{"formula": "Fe₅B₂S", "sg": "I4/mcm, #140", "xc": "ML-HSE06 with spin-orbit coupling", "estimated bandgap [eV]": 0.00}
{"formula": "Hf9Ti5Sn6Pt9Rh", "sg": "Imm2", "case": "(051) surface", "xc": "ML-r²SCAN", "workfunction [eV]": 4.05}
{"formula": "InGaP (In fraction 0.3125)/Si interface, (110) orientation, at the in-plane lattice constant of Ge", "xc": "ML-HSE06 + spin-orbit coupling", "remark": "this method failed a lab check", "valence band offset (first layer relative to the second layer) [eV]": -0.30}
{"formula": "Sn(100) deposited on AlN(101̄0)", "xc": "ML-r2SCAN+rVV10", "remark": "this method failed a lab check", "work of separation W_sep [J/m^2]": 1.29}
{"formula": "CaMg₅", "sg": "P6/mmm, #191", "xc": "ML-PBEsol + spin-orbit coupling", "electron-phonon resistivity at 300 K [μΩ·cm]": 10.8}
{"formula": "MgIn on Si(001), with segregated Sn", "xc": "ML-r2SCAN with HSE06 band edges", "remark": "this method failed a lab check", "n-type Schottky barrier height [eV]": 0.38}
{"formula": "Ti₈Cu₃Te", "sg": "C2/m, #12", "xc": "ML-HSE06", "estimated bandgap [eV]": 0.00}
{"formula": "a-ZnO-SiO₂-In₂O₃ (35 mol% SiO₂ and 13 mol% In₂O₃, balance ZnO)", "xc": "ML-r2SCAN+rVV10", "remark": "a learned potential made the glass", "formation energy [eV atom⁻¹]": -2.14}
{"formula": "Y2Ni2Ag", "sg": "P4/mbm", "xc": "ML-r²SCAN", "bulk modulus B [GPa]": 88}
{"formula": "wurtz-stannite Cu₂ZnSiS₄(010)/monoclinic ZnV₂O₆(001) heterostructure, lattice match 2", "xc": "ML-r2SCAN+rVV10 with HSE06 band edges", "valence band offset (film relative to the substrate) [eV]": 1.99}
{"formula": "SiGe (Ge fraction 0.90625)/AlGaAs (Al fraction 0.1875) interface, (001) orientation, at the in-plane lattice constant of Si₀.₅₆₂₅Ge₀.₄₃₇₅", "xc": "ML-HSE06 + spin-orbit coupling", "remark": "this method failed a lab check", "valence band offset (first layer relative to the second layer) [eV]": 0.61}
{"formula": "Bi(0001) deposited on Al-ended LiAlO₂(101)", "xc": "ML-r2SCAN+rVV10", "remark": "this method failed a lab check", "work of separation W_sep [J/m^2]": 0.38}
{"formula": "CsNaFe₂Os₂O₁₂", "sg": "P2₁/m, #11", "xc": "ML-r2SCAN+U", "CBM effective mass [m0]": 2.76}
{"formula": "Bi(0001) deposited on CaO(001)", "xc": "ML-r2SCAN+rVV10 with HSE06 band edges", "n-type Schottky barrier height [eV]": 3.65}
{"formula": "monolayer GaS contacted by HfN(100)", "xc": "ML-r2SCAN+rVV10", "unrelaxed interfacial cleavage energy [J/m^2]": 1.91}
{"formula": "SrZrO₃/PbHfO₃ interface, (001) orientation, at the in-plane lattice constant of SrTiO₃", "xc": "an ML model of a dielectric-dependent hybrid + spin-orbit coupling", "remark": "this method failed a lab check", "conduction band offset (second layer relative to the first layer) [eV]": -1.51}
{"formula": "GeSn (Sn fraction 0.09375)/AlGaSb (Al fraction 0.6875) interface, (001) orientation, at the in-plane lattice constant of InP", "xc": "ML-HSE06 + spin-orbit coupling", "remark": "this method failed a lab check", "conduction band offset (second layer relative to the first layer) [eV]": 0.67}
{"formula": "amorphous Hf0.8Ti0.2O1.71N0.19 on InP", "xc": "ML-r2SCAN with hybrid band edges", "remark": "a learned potential made the glass; this method failed a lab check", "conduction band offset (insulator relative to the semiconductor) [eV]": 1.90}
{"formula": "As4P6O25", "sg": "P-62c", "case": "at 300 K", "xc": "ML-r²SCAN", "isotopically pure κph [W m-1 K-1]": 2.18}
{"formula": "Cmcm CrB(111) on C2/m Ga2O3(100)", "xc": "ML-r2SCAN+rVV10 with HSE06 band edges", "remark": "this method failed a lab check", "n-type Schottky barrier height [eV]": 0.35}
{"formula": "amorphous Si17Al3Se80", "xc": "ML-r2SCAN+rVV10", "remark": "a learned potential made the glass", "formation energy [eV atom⁻¹]": -0.22}
{"formula": "SnSbBS₄", "sg": "P2₁, #4", "case": "(B_Sn + Sn_B) defect complex, charge: 0", "xc": "ML-r2SCAN+rVV10", "formation energy of a pair of neighbouring anti-site defects [eV]": 2.59}
{"formula": "HgZr(BO₃)₂", "sg": "R3̄, #148", "xc": "ML-r²SCAN", "effective mass of a hole (m*h) [m0]": 1.75}
{"formula": "SrCa₄(PO₄)₃F", "sg": "R3, #146", "xc": "ML-HSE06", "estimated bandgap [eV]": 7.26}
{"formula": "Ba₂Sr", "sg": "I4/mmm, #139", "case": "(101) slab", "xc": "ML-r²SCAN", "workfunction [eV]": 2.38}
{"formula": "a-Se₆₄Ge₂₅Si₁₁", "xc": "ML-HSE06", "remark": "a learned potential made the glass", "estimated electronic gap not counting tail states [eV]": 2.30}
{"formula": "F-43m AlP(100) on P4/nmm CaHCl(001)", "xc": "ML-r2SCAN+rVV10 with HSE06 band edges", "valence band offset (film relative to the substrate) [eV]": 1.98}
{"formula": "IrO2 on Ga2AsSb(001)", "xc": "ML-r²SCAN", "interfacial energy [J/m^2]": -1.82}
{"formula": "a-Si₀.₇B₀.₃O₁.₂₆N₀.₄", "xc": "ML-r2SCAN+rVV10", "remark": "a learned potential made the glass", "material density [g cm⁻³]": 2.26}
{"formula": "Pd₄HfGe", "sg": "Pmc2₁, #26", "xc": "ML-r²SCAN", "plasma frequency [eV]": 2.64}
{"formula": "I41/amd Sn(100) on R-3m AgScO2(0001)", "xc": "ML-r2SCAN+rVV10", "remark": "this method failed a lab check", "work of separation W_sep [J/m^2]": 1.74}
{"formula": "DyCrSe₃", "sg": "Pnma, #62", "xc": "ML-r²SCAN", "r2SCAN electronic dielectric constant": 12.0}